Surrogate-model predictions

formula, space group, system, method, remark, result
α-Al2O3, -, C on the Al sublattice in the first coordination shell of an extra Ni atom between lattice sites, ML-HSE06, -, binding energy (positive if they attract) (C_Al(-3) + Ni_i(-1) → C_Al–Ni_i(-4)) 3.74 eV
silicon, -, Cd(i) [0], surrogate r2SCAN, -, activation energy for migration 0.88 eV
3C-GaP, -, one Si atom in place of a host Ga atom and an extra Fe atom between lattice sites side by side, ML-HSE06, shallow levels aren't counted, transition level for +2/+1 relative to the VBM 0.66 eV
β-Si3N4, -, As_N-P_Si pair, ML-HSE06, -, binding energy (positive if they attract) (between neutral defects) 1.42 eV
zinc-blende GaAs, -, Si on Ga's site next to interstitial Cl, ML-predicted HSE06, -, neutral binding energy 1.26 eV
4H-SiC, -, nearest-neighbor pair of substitutional yttrium on the carbon sublattice and a N_C substitution, ML-estimated HSE06, shallow levels aren't counted, ε(+1/0) − E_V 1.48 eV
germanium, -, single Zn atom replacing Ge and B substituting for Ge side by side, ML-estimated HSE06, -, stabilization energy of the pair in B_Ge(-1) + Zn_Ge(-2) → B_Ge–Zn_Ge(-3) -0.6 eV
α-quartz SiO2, P3221, Hf_Si substitutional defect immediately neighbouring O substituting for Si, ML-predicted HSE06, -, binding energy associated with Hf_Si(0) + O_Si(+1) → Hf_Si–O_Si(+1) 1.01 eV